Machine-learning estimates, not calculations

Formula, Theory, Remark, Work of separation [J/m²]
I4/m Nb5Se4(110) grown on R-3m CdCN2(01-12), ML-estimated r²SCAN+rVV10, this method failed a lab check: work of separation, 0.92
Fm-3m Pt(110) grown on Fm-3m Rb2O(110), ML-estimated r²SCAN+rVV10, this method failed a lab check: work of separation, 1.65
Cm AlGa3N4(010) [wurtzite (11-20)] grown on Pnma NaMgF3(010), ML-estimated r²SCAN+rVV10, -, 1.6
I4/mmm WSi2(110) on Fm-3m Cs2TeBr6(111), ML-estimated r²SCAN+rVV10, this method failed a lab check: work of separation, 1
Fm-3m Pd(111) on R-3m BaTiF6(11-20), ML-estimated r²SCAN+rVV10, this method failed a lab check: work of separation, 0.46
I4/mcm W2B(001) grown on F-43m BeTe(110), ML-estimated r²SCAN+rVV10, this method failed a lab check: work of separation, 2.35
F-43m GaAs(110) on P63/mmc AgCoO2(10-10), ML-estimated r²SCAN+rVV10, -, 0.97
Fm-3m Au(100) grown on Fd-3m MgSc2S4(100), ML-estimated r²SCAN+rVV10, this method failed a lab check: work of separation, 0.91
I4_1/amd CaCrO4(100) grown on C2/m Y2Si2O7(110), ML-estimated r²SCAN+rVV10, -, 0.77
Al(111) in contact with NaCl(110) (rock salt structure), ML-estimated r²SCAN+rVV10, this method failed a lab check: a work of adhesion's change between two substrates, 0.35
R-3 BiI3(01-12) grown on R-3m Sb2Te3(0001), ML-estimated r²SCAN+rVV10, -, 0.21
P6_3/mmc VP(10-10) grown on P4/mmm FePt(100), ML-estimated r²SCAN+rVV10, -, 3.43
C2/m Zn2V2O7(110) grown on I4/mmm K2HgO2(110), ML-estimated r²SCAN+rVV10, -, 0.7
R3m MoS2(0001) on F-43m AgI(100), ML-estimated r²SCAN+rVV10, -, 0.26
P4/mmm PdHg(101) on C2/m In2Ge2O7(110), ML-estimated r²SCAN+rVV10, this method failed a lab check: work of separation, 0.78
P4/mbm Hf3Ge2(110) grown on P6_3/mmc Cr2AlC(0001), ML-estimated r²SCAN+rVV10, -, 4.64